ML-r2SCAN meta-GGA predicts that P solute in Al at 700 K has a GB segregation free energy of -0.6 eV.

ML-r2SCAN meta-GGA gives Cl solute in Pd at 750 K a GB segregation free energy of -0.8 eV.

ML-r2SCAN meta-GGA gives Sb solute in Ir at 600 K a GB segregation free energy of -1.0 eV.

ML-r2SCAN meta-GGA predicts that W solute in Pt at 600 K has a GB segregation free energy of 0.0 eV.

ML-r2SCAN meta-GGA gives Nb solute in W at 700 K a GB segregation free energy of -0.3 eV.

ML-r2SCAN meta-GGA predicts that Rh in Ru at 800 K has a GB segregation free energy of -0.2 eV.

ML-r2SCAN meta-GGA gives Ga solute in Pt at 850 K a GB segregation free energy of -0.1 eV.

ML-r2SCAN meta-GGA predicts that Au solute in Cu at 500 K has a GB segregation free energy of -0.3 eV.

ML-r2SCAN meta-GGA predicts that N solute in Ni at 800 K has a GB segregation free energy of -0.8 eV.

ML-r2SCAN meta-GGA gives Te solute in Ta at 550 K a GB segregation free energy of -1.0 eV.

ML-r2SCAN meta-GGA predicts that the Rh impurity in HCP Co at T = 450 K has a GB segregation free energy of -0.2 eV.

ML-r2SCAN meta-GGA gives B in Pd at 600 K a GB segregation free energy of -0.3 eV.

ML-r2SCAN meta-GGA predicts that Sn solute in Ag at 750 K has a GB segregation free energy of -0.1 eV.

ML-r2SCAN meta-GGA gives Au solute in Al at 900 K a GB segregation free energy of -0.4 eV.

ML-r2SCAN meta-GGA predicts that N solute in Al at 500 K has a GB segregation free energy of -0.4 eV.

ML-r2SCAN meta-GGA gives Pd solute in Ta at 850 K a GB segregation free energy of -0.5 eV.

ML-r2SCAN meta-GGA gives In in Ag at 600 K a GB segregation free energy of -0.1 eV.

ML-r2SCAN meta-GGA predicts that Pt solute in Ti at 600 K has a GB segregation free energy of -0.4 eV.

ML-r2SCAN meta-GGA predicts that Ca solute in Al at 900 K has a GB segregation free energy of -1.1 eV.

ML-r2SCAN meta-GGA gives Ga solute in Cu at 850 K a GB segregation free energy of -0.2 eV.

ML-r2SCAN meta-GGA predicts that Ba solute in Pt at 800 K has a GB segregation free energy of -1.9 eV.

ML-r2SCAN meta-GGA predicts that V solute in Ru at 750 K has a GB segregation free energy of -0.2 eV.

ML-r2SCAN meta-GGA gives Pb solute in Ir at 900 K a GB segregation free energy of -1.3 eV.

ML-r2SCAN meta-GGA gives Ga solute in Ag at 450 K a GB segregation free energy of -0.2 eV.

ML-r2SCAN meta-GGA gives Y in Ag at 800 K a GB segregation free energy of -0.4 eV.

ML-r2SCAN meta-GGA predicts that Sr in Ni at 800 K has a GB segregation free energy of -2.2 eV.

ML-r2SCAN meta-GGA gives the Ti impurity in HCP Co at T = 900 K a GB segregation free energy of -0.3 eV.

ML-r2SCAN meta-GGA gives P solute in Ir at 900 K a GB segregation free energy of -1.7 eV.

ML-r2SCAN meta-GGA gives Cr solute in Ta at 800 K a GB segregation free energy of -0.6 eV.

ML-r2SCAN meta-GGA gives Y solute in Cu at 650 K a GB segregation free energy of -1.4 eV.

ML-r2SCAN meta-GGA gives Pt solute in Ir at 650 K a GB segregation free energy of -0.3 eV.

ML-r2SCAN meta-GGA gives H in Pt at 850 K a GB segregation free energy of -0.1 eV.